Output of a DFT surrogate for possibly hypothetical materials (not calculations)

When Ni on Ge's site in AgInGeTe4 (I-4) (in the growth that favours it most) is calculated with ML-r2SCAN+rVV10 with HSE06 band edges (remark: further charges may be stable), the formation energy with Fermi level in mid gap is 1.17 eV.
We ran ML-r2SCAN+rVV10 with HSE06 band edges on interstitial H in MgInGaS4 (I-4) (in the growth that favours it most) (remark: further charges may be stable) and found that its formation energy with Fermi level in mid gap is 1.14 eV.
When N replacing O (N_{O}) in O₆SiSn₂ (Amm2) (at the chemical potential limit most favorable to the defect) is calculated with ML-r2SCAN with HSE06 band edges (remark: further charges may be stable), the formation energy with Fermi level in mid gap is 2.89 eV.
When a S-on-Cd antisite defect (S_{Cd}) in CdMgS₂ (P4̄m2) (at the chemical potential limit most favorable to the defect) is calculated with ML-r2SCAN+rVV10 with HSE06 band edges (remark: further charges may be stable), the formation energy with Fermi level in mid gap is 2.26 eV.